Values estimated by a neural network (not simulated directly).

- Ba7Y6TeF30 [R-3]: ML-r²SCAN shifted to the HSE06 gap energy at which direct absorption first reaches 10 per micrometre 5.96 eV
- InLiNp2S5 [I4/mcm]: ML-r²SCAN shifted to the HSE06 gap energy at which direct absorption first reaches 10 per micrometre 2.11 eV
- TbInF<sub>6</sub> [No. 166]: ML-r²SCAN shifted to the HSE06 gap energy at which direct absorption first reaches 10 per micrometre 8.63 eV
- rubidium disulfide [No. 71]: ML-r²SCAN+rVV10 shifted to the HSE06 gap energy at which direct absorption first reaches 10 per micrometre 4.54 eV